These calculated values have been blurred a little, so none is exact

[approximate HSE06] monoclinic ZrO2, Ga on Zr's site next to N on O's site: E(+4/+3) − E_VBM = 0.59 eV
[approximate HSE06] Hf0.5Zr0.5O2 in hafnia's polar orthorhombic form, with Hf and Zr in alternate (001) planes, C_O-Mg_Hf pair (remark: the host may rearrange around C_O(+4)): association energy for C_O(+4) + Mg_Hf(-2) → C_O–Mg_Hf(+2) = 3.48 eV
[approximate HSE06] monoclinic HfO2, Zr replacing a Hf atom paired with a H interstitial: pair binding energy for a Fermi level at mid-gap = -0.27 eV
[approximate HSE06] wurtzite ZnO, Cu occupying one Zn site paired with substitutional Cl on the O site at nearest-neighbour distance: energy lowering upon pairing, Cl_O(+1) + Cu_Zn(0) → Cl_O–Cu_Zn(+1) = -0.13 eV
[approximate HSE06] alpha-quartz SiO2 (space group P3221), one H atom in an interstitial position in the first coordination shell of one N atom in place of a host O atom: binding energy (positive if they attract) (between neutral defects) = 5.64 eV
[approximate r2SCAN] α-Al2O3, N_O–V_O complex carrying total charge -1 (remark: At the highest saddle the closed shell isn't the lowest electronic state): migration barrier (in all three dimensions) = 5.41 eV
[approximate HSE06 hybrid DFT] 4H-SiC (space group P63mc, No. 186), arsenic-for-silicon substitution adjacent to a vanadium-for-silicon substitution: binding energy (positive if they attract) (As_Si(+1) + vanadium_Si(0) → As_Si–vanadium_Si(+1)) = 0 eV
[approximate HSE06] wurtzite GaN (space group P63mc), nearest-neighbor pair of substitutional carbon on the gallium sublattice and boron at a gallium site: position of the +2/+1 level above the VBM = -0.16 eV
[approximate HSE06] hexagonal La2O3 (space group P-3m1), F_O-Zr_La complex (remark: a level of Zr_La(0) may be missing): binding energy (attraction positive) for F_O(+1) + Zr_La(0) → F_O–Zr_La(+1) = 0.58 eV
[approximate HSE06] bixbyite In2O3 (space group Ia-3), N at a site normally held by O paired with the Mg-on-In substitution at nearest-neighbour distance (remark: at or just beyond a band edge in HSE06): -1/-2 level below the conduction band minimum = 0.18 eV
[approximate HSE06] bulk 2H-MoS2, 1NN complex of Se occupying one S site with an interstitial H atom: binding energy at E_F = the valence band's top = 0.42 eV
[approximate HSE06] wurtzite AlN (space group P63mc), complex of the Hf-on-Al substitution and a single Mg atom replacing Al at nearest-neighbour separation: fixed-charge binding energy (q = 0) = 0.29 eV
[approximate HSE06] diamond cubic Si (space group Fd-3m), P_Si-P_Si pair: transition level above valence band (+1/0) = 0.69 eV
[approximate HSE06] crystalline InGaZnO4, with Ga and Zn ordered in rows, nearest-neighbour pair of Zn substituting for Ga and a vacancy on the Ga sublattice (remark: the host may rearrange around Zn_Ga–v_Ga(+2); Zn_Ga–v_Ga(+2) has rearranged away from the named sites; the host may rearrange around v_Ga(0); v_Ga can rearrange into a lower defect): binding energy when E_F lies at the valence band's top = 1.75 eV
[approximate HSE06] alpha-SnO (space group P4/nmm), N on O's site next to Y on Sn's site (remark: N_O–Y_Sn(0) has rearranged away from the named sites): binding energy (positive if they attract) (Fermi level at the valence band's top) = 0.4 eV
[approximate HSE06] zinc-blende BN, Si-on-B substitution directly beside interstitial H: equilibrium binding energy at mid-gap = 0.35 eV
[approximate HSE06] BeO (space group P63mc), S on interstitial sites with charge -2, wurtzite: hopping barrier for long-range diffusion (in all three dimensions) = 3.7 eV
[approximate HSE06] β-Ga2O3, nearest-neighbor pair of Hf on the Ga site and a Be atom occupying a Ga site: neutral-state association energy = 3.62 eV
[approximate HSE06] C (space group Fd-3m), Sn on C's site next to interstitial C (remark: Sn_C–C_i(0) may not be converged; Sn_C–C_i(-1) may not be converged): 0/-1 ionization level above the VBM = 3.19 eV
[approximate HSE06] ZrSiO4, mobile interstitial Pd [+2], zircon-type: energy barrier for diffusion (excluding formation) (along [0 0 1]) = 0.91 eV
[approximate HSE06] β-Si3N4 (space group P63/m), C on the N site paired with a vacancy on the N site: fixed-charge binding energy for C_N(+1) + v_N(+1) → C_N–v_N(+2) = 0.43 eV
[approximate HSE06] periclase (MgO), Na-on-Mg substitution adjacent to a vacant Mg site: binding energy (Fermi level at the valence band's top) = 0.75 eV
[approximate r2SCAN] TiO2 (space group I41/amd), mobile interstitial Cu in the +2 charge state, anatase, unpaired electrons: 1: migration barrier (in all three dimensions) = 0.87 eV
[approximate HSE06] cubic Y2O3 (space group Ia-3), Al on the Y sublattice adjacent to N on the O sublattice: binding energy (positive if they attract) (Al_Y(0) + N_O(+3) → Al_Y–N_O(+3)) = 2.23 eV
[approximate HSE06] hafnon, HfSiO4, N_O-V_O complex: ε(+1/-1) above the valence band maximum = 3.82 eV
[approximate HSE06] rhombohedral LaAlO3, Mg on Al's site next to Sr on La's site: ε(0/-2) − E_V = 0.59 eV